Estimated by a model fitted to DFT

## 2H-AlN, Si occupying one Al site in the first coordination shell of substitutional Si on the N site
estimated HSE06 results
energy lowering upon pairing, Si_Al(+1) + Si_N(+3) → Si_Al–Si_N(+4): -0.65 eV

## monoclinic ZrO2 (P21/c), O interstitial beside Sn substituting for Zr
ML-predicted HSE06 results
remark: shallow levels aren't counted
ε(+2/+1) referenced to the valence band edge: 1.02 eV

## Hf0.5Zr0.5O2 in hafnia's polar orthorhombic form, with Hf and Zr in alternate (001) planes, one B atom in place of a host Hf atom and P occupying one O site side by side
estimated HSE06 results
energy lowering upon pairing, B_Hf(-1) + P_O(-1) → B_Hf–P_O(-2): 1.32 eV

## ZnTe, +3 state of mobile interstitial Fe, zinc-blende
ML-estimated r2SCAN results
long-range migration barrier: 0.9 eV